Machine-learning estimates, not calculations

Crystal; Symmetry; Case; Method; Result
beta-Si₃N₄; -; As_{N}–Hf_{Si} complex; ML-predicted HSE06 hybrid DFT; complex binding energy (positive means attraction) for As_{N}× + Hf_{Si}′ ⇌ (As_{N}–Hf_{Si})′ 0.33 eV
zinc-blende GaAs; -; phosphorus-for-gallium substitution next to vanadium at an interstitial site; estimated HSE06 hybrid DFT; complex binding energy (positive means attraction) for P_{Ga}• + vanadiumᵢ• ⇌ (P_{Ga}–vanadiumᵢ)•• 0.37 eV
monoclinic HfO2; P21/c; vacancy of O next to interstitial N; surrogate HSE06 hybrid DFT; complex binding energy (positive means attraction) for neutral defects 3.41 eV
wurtzite AlN; -; As_{N}–Si_{N} complex; ML-estimated HSE06 hybrid DFT; complex binding energy (positive means attraction) for As_{N}× + Si_{N}× ⇌ (As_{N}–Si_{N})× 0.59 eV
monoclinic ZrO2; P21/c; interstitial Cu next to interstitial Li; ML-HSE06 hybrid DFT; complex binding energy (positive means attraction) for Cuᵢ• + Liᵢ• ⇌ (Cuᵢ–Liᵢ)•• 0.07 eV
hexagonal La₂O₃; -; Hf_{La}–Te_{O} complex; ML-estimated HSE06 hybrid DFT; complex binding energy (positive means attraction) for Hf_{La}• + Te_{O}•••• ⇌ (Hf_{La}–Te_{O})••••• 0.63 eV
monoclinic InGaZnO₄; P2/m; Ca_{In}–Fe_{Zn} complex, chemically ordered alloy; surrogate HSE06 hybrid DFT; complex binding energy (positive means attraction) for Ca_{In}× + Fe_{Zn}• ⇌ (Ca_{In}–Fe_{Zn})• 0.38 eV
BN; F-43m; La on B's site next to Se on N's site; ML-HSE06 hybrid DFT; complex binding energy (positive means attraction) for La_{B}•• + Se_{N}• ⇌ (La_{B}–Se_{N})••• -0.12 eV
monoclinic ordered Hf₀.₅Zr₀.₅O₂; Pc; Ag_{Hf}–F_{O} complex, chemically ordered alloy; surrogate HSE06 hybrid DFT; complex binding energy (positive means attraction) for Ag_{Hf}′′′ + F_{O}′ ⇌ (Ag_{Hf}–F_{O})′′′′ 0.73 eV
theta-Al₂O₃; -; C_{O}–Nᵢ complex; ML-HSE06 hybrid DFT; complex binding energy (positive means attraction) for p-type limit, EF = Ev 0.17 eV
cubic MgO; Fm3̄m; C_{O}–Li_{Mg} complex; surrogate HSE06 hybrid DFT; complex binding energy (positive means attraction) for EF = Ev + Eg/2 0.18 eV
2H-WS2; P63/mmc; Ta on W's site next to interstitial Na; ML-predicted HSE06 hybrid DFT; complex binding energy (positive means attraction) for EF = Ev + Eg/2 0.46 eV
alpha-quartz SiO₂; -; Sr_{Si}–Oᵢ complex; estimated HSE06 hybrid DFT; complex binding energy (positive means attraction) for EF = Ev + Eg/2 1.52 eV
cubic Sc₂O₃; Ia3̄; V_{Sc}–V_{Sc} complex; surrogate HSE06 hybrid DFT; complex binding energy (positive means attraction) for V_{Sc}′′ + V_{Sc}× ⇌ (V_{Sc}–V_{Sc})′′ 1.79 eV
diamond cubic Si; -; Br_{Si}–Ge_{Si} complex; ML-estimated HSE06 hybrid DFT; complex binding energy (positive means attraction) for Br_{Si}• + Ge_{Si}× ⇌ (Br_{Si}–Ge_{Si})• 0.21 eV
C; Fd-3m; Mg on C's site next to interstitial vanadium (V, which isn't a vacancy); estimated HSE06 hybrid DFT; complex binding energy (positive means attraction) for neutral defects 6.53 eV
cubic Cu₂O; Pn3̄m; Sb_{Cu}–Beᵢ complex; estimated HSE06 hybrid DFT; complex binding energy (positive means attraction) for neutral defects 0.41 eV
diamond-cubic Ge; Fd-3m; Ag on Ge's site next to As on Ge's site; surrogate HSE06 hybrid DFT; complex binding energy (positive means attraction) for Ag_{Ge}′′ + As_{Ge}• ⇌ (Ag_{Ge}–As_{Ge})′ 1.01 eV
3C-GaP; -; Cuᵢ–Cuᵢ complex; ML-estimated HSE06 hybrid DFT; complex binding energy (positive means attraction) for Cuᵢ′ + Cuᵢ• ⇌ (Cuᵢ–Cuᵢ)× 1.04 eV
anatase TiO₂; -; Ga_{Ti}–Li_{Ti} complex; surrogate HSE06 hybrid DFT; complex binding energy (positive means attraction) for Ga_{Ti}′ + Li_{Ti}× ⇌ (Ga_{Ti}–Li_{Ti})′ 0.41 eV
cubic BAs; F-43m; C on As's site next to Fe on B's site; ML-predicted HSE06 hybrid DFT; complex binding energy (positive means attraction) for C_{As}′ + Fe_{B}• ⇌ (C_{As}–Fe_{B})× 1.19 eV
rhombohedral LaAlO₃; -; Na_{Al}–Hᵢ complex; surrogate HSE06 hybrid DFT; complex binding energy (positive means attraction) for EF = Ev + Eg/2 0.85 eV
cubic ZnS; -; Cl_{S}–Ge_{Zn} complex; ML-HSE06 hybrid DFT; complex binding energy (positive means attraction) for neutral defects 0.57 eV
4H-SiC; P6₃mc; Au_{C}–C_{Si} complex; surrogate HSE06 hybrid DFT; complex binding energy (positive means attraction) for Au_{C}• + C_{Si}× ⇌ (Au_{C}–C_{Si})• 2.02 eV